According to ML-r2SCAN meta-GGA, Ba8CuO2 (space group C2/m) has an absorptive part of the interband relative permittivity at 5 eV of 1.78.
According to ML-r2SCAN meta-GGA, Mg2NiPd5 (space group P4mm) has an absorptive part of the interband relative permittivity at 3 eV of 9.6.
According to ML-r2SCAN meta-GGA, RhPt3Sb4 (space group P-3m1) has a lowest plasmon energy of 17.1 eV.
According to ML-r2SCAN meta-GGA, BaV14SiW7N21 (space group P4/mmm) has a volume of 10.3 Å³/atom.
According to ML-r2SCAN meta-GGA, La5Ti10Mn2Pd3 (space group Cmcm) has a C44 of 25.6 GPa.
At the ML-r2SCAN with HSE06 band edges level, an Al monovacancy in InAl3Si4 (space group P-43m) (defect formation energy minimized over growth conditions) (remark: further charges may be stable) shows a formation energy in the +2 charge state with the Fermi level at the valence band maximum of 2.28 eV.
According to ML-r2SCAN meta-GGA, K5Sn2Ge2 (space group Cmce) has an rms electron group velocity at E_F of 2.74 ×10⁵ m/s.
According to ML-r2SCAN meta-GGA, Sc18Al5Ir6Pt (space group Amm2) has an estimated band gap in the presence of spin-orbit coupling of 0.00 eV.
According to ML-r2SCAN meta-GGA, CaPb2F6 (space group P42/mnm) has a bandgap (r2SCAN, SOC not included) of 4.74 eV.
According to ML-HSE06 hybrid DFT, Cu2MnO4 (space group Fdd2) has an electronic polarisability of 11.3 Å³ per formula unit.
At the ML-r2SCAN meta-GGA level, CaLa2VO6 (space group P21/c) shows a valence-band separation E_v1 − E_v2 within the VBM spin channel of 0.000 eV.
According to ML-r2SCAN meta-GGA, ZnGaAl5 (space group P4/mmm) has a Young's modulus E of 58 GPa.
At the ML-r2SCAN+U level, BaVAl2O5 (space group Pmma) (T/K = 300) shows a polycrystalline lattice thermal conductivity (100 nm grain size) of 3.60 W/(m K).
At the ML-r2SCAN+rVV10 level, Hg2GeSiS4 (space group I-42m) shows a cohesion energy of 3.20 eV/atom.
According to ML-r2SCAN meta-GGA, BePdO3 (space group R-3) (T/K = 300) has a lattice thermal conductivity along the c axis of 33.1 W/(m K).
At the ML-r2SCAN+SOC level, LaAlTe3 (space group C2/m) shows a r²SCAN bandgap including SOC of 0.92 eV.
At the ML-r2SCAN+rVV10 level, MnBi (10-10) grown on Rb2O (100), coincidence cell 2 shows a shortest interatomic distance across the interface of 3.70 Å.
At the ML-r2SCAN with HSE06 band edges level, Cu at the Zn position in ZnZrN2 (space group P3m1) (remark: further charges may be stable) shows a (0/-1) thermodynamic transition level below the conduction band edge of 2.55 eV.
At the ML-r2SCAN+rVV10 level, Hf (0001) grown on Ni3Si (100) shows a ΔΦ (Hf relative to Ni3Si) of -0.54 eV.
At the ML-r2SCAN meta-GGA level, CuGd6Se3S2 (space group C2/m) shows an intensity reflection coefficient at 550 nm of 37.9 %.
At the ML-r2SCAN+U level, LiDyV2NiWO11 (space group Pmm2) shows a C66 of 51.9 GPa.
At the ML-r2SCAN meta-GGA level, AgCoGeS4 (space group Imma) shows a C33 of 139 GPa.
At the ML-r2SCAN meta-GGA level, Mg2GeO4 (space group R-3) (T/K = 300) shows a lattice thermal conductivity along the c axis of 11.5 W/(m K).
At the ML-r2SCAN meta-GGA level, monoclinic double perovskite Ba2NdNbO6 (space group C2/m) shows a splitting between the lowest and second-lowest conduction bands of 0.19 eV.
At the ML-r2SCAN meta-GGA level, LaAuZnP2 (space group P3m1) shows an estimated minimum direct band gap with spin-orbit coupling of 0.52 eV.
According to ML-r2SCAN meta-GGA, DyNiLa (space group Pnma) has a C12 of 40 GPa.
At the ML-r2SCAN meta-GGA level, a (110)-oriented surface of Mo2Ga5 (space group P4/mbm) shows a mean tensile surface stress (τ_11 + τ_22)/2 of 2.45 N/m.
According to ML-r2SCAN+U+rVV10, MnRhS2Br (space group C2/m) has a volume magnetization μ_0M of 0.002 T.
According to ML-r2SCAN+rVV10, Y16Mg4Sn2Bi13 (space group F-43m) has a L* value of 71.4.
At the ML-r2SCAN shifted to the HSE06 gap+SOC level, YbI2 (space group P-3m1) shows a c-axis refractive index at 589 nm of 2.05.
At the ML-r2SCAN+rVV10 level, C13H9CoAsO4 (space group C2/c) shows a K of 12 GPa.
According to ML-r2SCAN meta-GGA, LiLa2AgO2Te2 (space group P-4m2) has a bandgap (r2SCAN, SOC not included) of 2.43 eV.